ML estimates for real and hypothetical materials (not simulated directly).

ML-r2SCAN+rVV10 gives amorphous B:H (65 at.% B and 35 at.% H, density 2.424 g/cm³) (remark: a learned potential made the glass) a modulus of elasticity in tension of 377 GPa. ML-DFT-r2SCAN predicts that amorphous NiWB (atomic ratio Ni:W:B = 50:29:21) (remark: a learned potential made the glass) has a mass per unit volume of 12.72 g/cm^3. ML-r2SCAN+rVV10 predicts that alpha-AlCl4Cu has an estimated band gap of 3.08 eV. ML-DFT-r2SCAN predicts that amorphous Co86Nb6Ta5Zr3 (remark: a learned potential made the glass) has an energy of formation of 0.07 eV atom⁻¹. ML-DFT-r2SCAN predicts that ZnPtO3 (zinc platinum oxide) (space group Ima2) has a ΔEf of -0.97 eV atom⁻¹. ML-r2SCAN+rVV10 gives single-layer ZrSe2/Ag(110) an unrelaxed work of adhesion of 0.89 J/m². ML-DFT-r2SCAN predicts that RhIrCuSi (rhodium iridium copper silicide) (space group F-43m) has a plasma energy of 5.89 eV. ML-r2SCAN with HSE06 band edges gives a TiPdGe contact on Ga2AsSb(001) (remark: this method failed a lab check) an electron injection barrier of 0.10 eV. ML-r2SCAN+U predicts that PdVNbO6 (palladium vanadium niobium oxide) (space group P4_2nm) has an effective mass of a hole (m*h) of 2.98 m₀. ML-DFT-r2SCAN gives Hf3Ni6Ru2SiTi2 (space group P4/mmm) a plasma energy of 3.13 eV. ML-r2SCAN with HSE06 band edges gives a TiPdGe contact on 3C-SiC(001) (remark: this method failed a lab check) an electron injection barrier of 0.33 eV. ML-DFT-r2SCAN gives NbCrRh6 (space group P4/mmm) a plasma energy of 5.03 eV. ML-r2SCAN+rVV10 gives CaBi2O4 (calcium bismuth oxide) (space group R-3m) a B0 of 38.2 GPa. ML-DFT-r2SCAN predicts that Pu12Si3GeAs2 (space group P-62m) has an estimated band gap of 0.00 eV. ML-r2SCAN+rVV10 predicts that amorphous C67Y19N6H8 at 2.224 g/cm³ (remark: a learned potential made the glass) has a modulus of elasticity in tension of 162 GPa. ML-r2SCAN with hybrid band edges gives amorphous Er0.7Nb0.3O1.8 on monolayer MoS2 (remark: a learned potential made the glass; this method failed a lab check; 4f levels left out) a conduction band offset (Er0.7Nb0.3O1.8 relative to MoS2) of 2.40 eV. ML-DFT-HSE06 predicts that O on C's site in C8H10N2O3 (space group Cc) (remark: further charges may be stable) has a trap level Et − Ev (+/0) of 0.42 eV. ML-DFT-HSE06 predicts that ScSbO4 (space group P2/c) has a high-frequency dielectric constant ε∞ of 3.92. ML-r2SCAN+rVV10 gives P-4m2 AlInP2(112) [zincblende (110)] on P21/c Ba2TiO4(10-1) (remark: this method failed a lab check) an ideal work of separation (W_sep) of 1.42 J/m². ML-DFT-HSE06 predicts that N3O9Tl (space group R-3c) has an estimated band gap of 3.61 eV. ML-r2SCAN with HSE06's shift gives amorphous Si–Al–Zr–O–N (23.8 at.% Si, 9.5 at.% Al, 6.4 at.% Zr, 31.3 at.% O and 28.9 at.% N) (remark: a learned potential made the glass; this method failed a lab check) an estimated Tauc bandgap Eg of 3.83 eV. ML-r2SCAN+rVV10 predicts that RbLiCdSe2 (rubidium lithium cadmium selenide) (space group P3m1) has an electron effective mass of 0.193 m₀. ML-DFT-r2SCAN gives MgScInTe3 (magnesium scandium indium telluride) (space group Cmcm) an ion-clamped dielectric constant (r²SCAN) of 10.1. ML-DFT-r2SCAN gives a crystalline Sc/a-SiO2 gate stack (remark: a learned potential made the glass) an unrelaxed W_sep of 4.13 J/m².